Estimates from a network trained on simulations for possibly hypothetical materials (not simulated directly).

formula & space group & functional & static dielectric constant κ \\
\hline
RaCoOsO6 & P312 & ML-r2SCAN+U and HSE06 & 13.5 \\